Estimated by a model fitted to DFT

- film of HfSiS (001) on AlB$_2$ (0001): surrogate r2SCAN+rVV10 ideal work of separation 0.82 J/m²
- film of NiSi (011) on HgCdO$_2$ (100): surrogate r2SCAN+rVV10 (remark: this method failed a lab check: work of separation) ideal work of separation 1.77 J/m²
- I-42d AgGaTe2(101) on F-43m ScAuSn(110): surrogate r2SCAN+rVV10 ideal work of separation 1.39 J/m²
- Fm-3m Au(111) on C2/c GdNbO4(22-1): surrogate r2SCAN+rVV10 (remark: this method failed a lab check: work of separation) ideal work of separation 0.7 J/m²
- film of Ge$_2$Sb$_2$Te$_5$ (0001) on PbSe (111): surrogate r2SCAN+rVV10 ideal work of separation 0.35 J/m²
- film of PtCoO$_2$ (0001) on InGaN$_2$ (100) [wurtzite (11-20)]: surrogate r2SCAN+rVV10 (remark: this method failed a lab check: work of separation) ideal work of separation 3.56 J/m²
- film of tetragonal MoO$_2$ (100) on Al$_4$CO$_4$ (010): surrogate r2SCAN+rVV10 (remark: this method failed a lab check: work of separation) ideal work of separation 1.82 J/m²
- W (110) on ThO$_2$ (110): surrogate r2SCAN+rVV10 (remark: this method failed a lab check: a work of adhesion's change between two substrates) ideal work of separation 1.51 J/m²
- Ni(111) on ZnO(10−10) (wurtzite structure): surrogate r2SCAN+rVV10 (remark: this method failed a lab check: a work of adhesion's change between two substrates) ideal work of separation 1.97 J/m²
- film of cubic C (100) on KO (110): surrogate r2SCAN+rVV10 ideal work of separation 0.9 J/m²
- film of ZrGe (010) on SrIn$_2$P$_2$ (0001): surrogate r2SCAN+rVV10 (remark: this method failed a lab check: work of separation) ideal work of separation 1.94 J/m²
- Os (0001) on B-terminated Ta$_2$B (001): surrogate r2SCAN+rVV10 (remark: this method has passed no lab check, and failed one on pairs that react) ideal work of separation 5.66 J/m²
- film of PtGe (001) on Ag$_2$BaS$_2$ (0001): surrogate r2SCAN+rVV10 (remark: this method failed a lab check: work of separation) ideal work of separation 1.13 J/m²
- film of LaBi (100) on LaS (100): surrogate r2SCAN+rVV10 ideal work of separation 0.83 J/m²
- La(111) on TiSi-ended Ti5Si3(10−11) (Mn5Si3 structure): surrogate r2SCAN+rVV10 (remark: this method has passed no lab check, and failed one on pairs that react) ideal work of separation 2.61 J/m²
- film of Fe$_3$Al (110) on LuPd (100): surrogate r2SCAN+rVV10 ideal work of separation 3.26 J/m²
- Fm-3m NiSi2(110) on Immm LiC(101): surrogate r2SCAN+rVV10 (remark: this method failed a lab check: work of separation) ideal work of separation 0.37 J/m²
- film of Rh (111) on β-Co (110): surrogate r2SCAN+rVV10 ideal work of separation 4.29 J/m²
- Co (0001) on HfSi$_2$ (101): surrogate r2SCAN+rVV10 (remark: this method has passed no lab check, and failed one on pairs that react) ideal work of separation 3.82 J/m²
- rhombohedral Ba2NF(0001)/orthorhombic Ag2BaSnSe4(010): surrogate r2SCAN+rVV10 ideal work of separation 0.84 J/m²
- film of PrB$_6$ (111) on Ni$_3$B (010): surrogate r2SCAN+rVV10 ideal work of separation 3.58 J/m²
- Sr (111) on BaF$_2$ (111): surrogate r2SCAN+rVV10 (remark: this method failed a lab check: a work of adhesion's change between two substrates) ideal work of separation 0.53 J/m²
- film of HfN (100) on CuSe$_2$ (101): surrogate r2SCAN+rVV10 ideal work of separation 2.49 J/m²
- film of YGe (001) on TaSi$_2$ (0001): surrogate r2SCAN+rVV10 ideal work of separation 2.55 J/m²
- Pb (111) on PbF$_2$ (111): surrogate r2SCAN+rVV10 (remark: this method failed a lab check: a work of adhesion's change between two substrates) ideal work of separation 0.41 J/m²
- film of PtCoO$_2$ (01-12) on Mo$_3$Ge (110): surrogate r2SCAN+rVV10 ideal work of separation 3.3 J/m²
- Cmc21 WP2(010) on Pnma Nb2C(100): surrogate r2SCAN+rVV10 ideal work of separation 4.46 J/m²
- film of PtS (101) on trigonal GeO$_2$ (01-11): surrogate r2SCAN+rVV10 ideal work of separation 1.17 J/m²
- film of Yb (111) on TaP (103): surrogate r2SCAN+rVV10 ideal work of separation 2.35 J/m²
- film of AlGaN$_2$ (010) [wurtzite (10-10)] on TeO$_3$ (10-11): surrogate r2SCAN+rVV10 ideal work of separation 2.39 J/m²
- film of LaRh (010) on TiSb$_2$ (101): surrogate r2SCAN+rVV10 ideal work of separation 1.64 J/m²
- film of MnPt (110) on Ac$_2$O$_3$ (0001): surrogate r2SCAN+rVV10 (remark: this method failed a lab check: work of separation) ideal work of separation 1.61 J/m²